Estimated by a model fitted to DFT

zinc-blende GaAs in F-43m, nearest-neighbor pair of substitutional Te on the As sublattice and Al replacing a Ga atom | estimated HSE06 | association energy for Al_Ga(0) + Te_As(+1) → Al_Ga–Te_As(+1) -0.01 eV
θ-Al2O3, single Cu interstitial adjacent to the Mg-on-Al substitution | ML-HSE06 (remark: shallow levels aren't counted) | position of the +1/0 level above the VBM 2.75 eV